ML-r²SCAN+rVV10 with HSE06 band edges predicts that the WN (101̄0) (P6̄m2)/MgIn₂S₄ (100) (Fd3̄m) interface (remark: this method failed a lab check) has a ΦBn of 0.4 eV.

ML-r²SCAN with HSE06 band edges predicts that the K_Ba defect in BaSi₂O₂N₂ (space group Pbcn) (remark: further charges may be stable) has a charge-state transition level (1−/0) referenced to the VBM of 0.9 eV.

ML-r²SCAN gives a Mg₂Rh₂Ga(111̄) slab (space group C2/c) a surface energy of 1.3 J/m².

an ML model of a learned potential gives amorphous Se73Al27 oxide a ρ of 3.4 g cm⁻³.